Cd₂As₃Sc (C2/c, No. 15) (calculated at 300 K) was studied in ML-r2SCAN+rVV10, where its lattice thermal conductivity equals 1.8 W/m·K.